Rough figures, taken from calculations and perturbed at random

{"compound": "monoclinic HfO2", "system": "C on O's site next to S on O's site", "method": "approximate HSE06", "remark": "C_O–S_O(+4) may not be converged; a level of C_O–S_O may be missing", "transition level above valence band (+4/+2) [eV]": 2.06}